formula & symmetry & system & theory & remark & result \\
\hline
Ir$_{2}$SrGe$_{2}$ & Fddd, orthorhombic & (001) slab & ML-DFT-r2SCAN & - & workfunction 3.36 eV \\
BN & P63/mmc & Mg on B's site & ML-PBE0 & further charges may be stable & trap level E$_{t}$ − E$_{v}$ (+1/0) 1.34 eV \\